Surrogate-model predictions

At the ML-estimated HSE06 level, Ag at a site normally held by Si and a single Si interstitial side by side in Si-I (remark: shallow levels aren't counted) shows a thermodynamic charge transition level (0/-1) from the valence band of 1.04 eV.